The numbers that follow are not calculations or measurements: all are machine-learned estimates of what the specified method would give. Some random noise has been added.

Question: For Cu (111) bonded to B-terminated ZrB$_2$ (0001) with 6.6 atoms of titanium per square nanometre in between (remark: this method has passed no lab check, and failed one on pairs that react), what is the work of separation after relaxation in ML-predicted r²SCAN+rVV10? Answer: 4.0 J m⁻².
For reference, the ML-predicted r²SCAN relaxed work of separation (cost per unit area of detaching the film, with the impurity on the more favourable face) for Al (111) deposited over a sheet density of 1.0e15 oxygen atoms per cm² on ε-TaN-structured TaN (11-20) (remark: not checked against measurements) is 1.5 J m⁻².
ML-predicted r²SCAN+rVV10 puts the relaxed work of separation (cost per unit area of detaching the film, with the impurity on the more favourable face) for CeO$_2$ (111) coated with In (101), with hydrogen at a dose of 1.1e15 cm^-2 at the boundary (remark: this method failed a lab check: a work of adhesion's change between two substrates) at about 0.40 J m⁻².
Going by ML-predicted r²SCAN+rVV10, the work of separation for Mg (0001) on TiN (001) with carbon at an areal density of 5.1 nm^-2 where the two meet (remark: this method has passed no lab check, and failed one on pairs that react) should be 1.0 J m⁻².
Here the interfacial work of separation for Bi (0001) in contact with baddeleyite-structured ZrO$_2$ (-111) across an interface containing 9.8 atoms/nm² of chlorine (remark: not checked against measurements) is given by ML-predicted r²SCAN as 0.13 J m⁻².
According to ML-predicted r²SCAN, the relaxed separation energy per unit area for an overlayer of Tl (0001) on W$_2$C (101) with 1.3e15 atoms/cm² of sulfur at the buried interface (remark: not checked against measurements) equals about 0.82 J m⁻².
System: the interface between In (101) and α-cristobalite-structured SiO$_2$ (101) containing sulfur at a dose of 9.8e14 cm^-2 (remark: this method failed a lab check: a work of adhesion's change between two substrates); functional: ML-predicted r²SCAN+rVV10; work of separation: 0.5 J m⁻².
